Surrogate-model predictions

Q: What does ML-estimated r2SCAN+rVV10 give for TiRe(110) on a CaTi2O4(021) substrate?
A: The work of interfacial separation is 3.92 J/m^2.

Q: What does ML-estimated r2SCAN+rVV10 give for Cmcm TiSi2(010) on Cmcm LaRh(111)?
A: The work of interfacial separation is 2.84 J/m^2.

Q: What does ML-estimated r2SCAN+rVV10 give for lutetium(10-10) on a barium hydride bromide (001) substrate (remark: this method failed a lab check: work of separation)?
A: The work of interfacial separation is 0.52 J/m^2.

Q: What does ML-estimated r2SCAN+rVV10 give for barium hexafluoronickelate(IV) (10-10) on a CaZnF4(112) substrate?
A: The work of interfacial separation is 0.62 J/m^2.

Task: estimate the ML-estimated r2SCAN+rVV10 result for BiTi8O7(010) on a bismuth oxychloride (001) substrate (remark: this method failed a lab check: work of separation).
Answer: work of interfacial separation 0.59 J/m^2

Q: What does ML-estimated r2SCAN+rVV10 give for CaZnF4(001) on a Ca2ZnN2(001) substrate?
A: The work of interfacial separation is 0.9 J/m^2.

Task: estimate the ML-estimated r2SCAN+rVV10 result for zinc selenide (110) on a NdPdBi(110) substrate.
Answer: work of interfacial separation 0.88 J/m^2

Task: estimate the ML-estimated r2SCAN+rVV10 result for tungsten carbide (11-20) on a titanium disilicide (010) (Fddd) substrate.
Answer: work of interfacial separation 4.07 J/m^2

Q: What does ML-estimated r2SCAN+rVV10 give for dicobalt boride (110) on a tantalum phosphide (103) substrate?
A: The work of interfacial separation is 3.82 J/m^2.

Q: What does ML-estimated r2SCAN+rVV10 give for VRh3(110) on a magnesium fluoride (110) substrate (remark: this method failed a lab check: work of separation)?
A: The work of interfacial separation is 0.85 J/m^2.

Q: What does ML-estimated r2SCAN+rVV10 give for magnesium(10-11) on a lithium phosphate (101) substrate (remark: this method failed a lab check: work of separation)?
A: The work of interfacial separation is 0.61 J/m^2.

Q: What does ML-estimated r2SCAN+rVV10 give for neodymium oxybromide (001) on a zinc monoantimonide (010) substrate?
A: The work of interfacial separation is 0.2 J/m^2.

Q: What does ML-estimated r2SCAN+rVV10 give for titanium monoxide (20-1) on a zirconium carbide (100) substrate?
A: The work of interfacial separation is 2.19 J/m^2.

Q: What does ML-estimated r2SCAN+rVV10 give for indium(001) on a dizirconium silicide (001) substrate?
A: The work of interfacial separation is 2.6 J/m^2.

Q: What does ML-estimated r2SCAN+rVV10 give for terbium monotelluride (100) on a β-Co(100) substrate?
A: The work of interfacial separation is 2.13 J/m^2.

Task: estimate the ML-estimated r2SCAN+rVV10 result for Pd(001) on IrSi(011) (MnP structure) (remark: this method has passed no lab check, and failed one on pairs that react).
Answer: work of separation (WoS) 3.74 J/m^2